Machine-learned estimates follow: all values approximate what the named method would give, and none is a calculation or measurement. Some random noise has been added.

The binding energy (positive if they attract) (between neutral defects) that ML-HSE06 hybrid DFT assigns to As on P's site next to Se on P's site in zinc-blende InP (F-43m) is 0.5 eV.
ML-HSE06 hybrid DFT puts the binding energy (positive if they attract) (between neutral defects) for the Ti-Ca pair (Tiᵢ–Ca_Si) in zinc-blende SiC at 3.31 eV.
When the As_{Ge}-Cl_{i} complex in rutile GeO2 is treated with ML-HSE06 hybrid DFT, the binding energy Eb for neutral pair from neutral constituents (energy released on pairing) is 2.3 eV.
The entry for the As-Y pair (As(Si)–Y(Si)) in alpha-quartz silicon dioxide (P3₂21) records the ML-HSE06 hybrid DFT binding energy (positive if they attract) (between neutral defects) as 6.09 eV.
The ML-HSE06 hybrid DFT value of the pair binding energy (neutral pair from neutral constituents, energy released on pairing) for substitutional nickel on the hafnium site complexed with sulfur at an interstitial site in ferroelectric orthorhombic HfO$_2$ is 4.1 eV.
The ML-HSE06 hybrid DFT result for the E<sub>b</sub> (neutral pair from neutral constituents, positive = bound) of Al<sub>Ga</sub>-Sc<sub>i</sub> in alpha-gallium nitride is about 0.8 eV.
ML-HSE06 hybrid DFT predicts the binding energy (neutral defects, positive if bound) for interstitial Li next to interstitial Mn in cubic Sc2O3 (Ia-3) to be 0.78 eV.
Based on ML-HSE06 hybrid DFT, the binding energy (positive if they attract) (between neutral defects) for Sb on Se's site next to Zr on Zn's site in zinc-blende ZnSe (F-43m) is estimated at about 2.8 eV.
Density functional theory with ML-HSE06 hybrid DFT puts the binding energy of the complex for neutral pair from neutral constituents (isolated defects minus complex) for the vacancy–Pd complex (V_{O}–Pd_{i}) in alpha-quartz SiO2 at 4.34 eV.
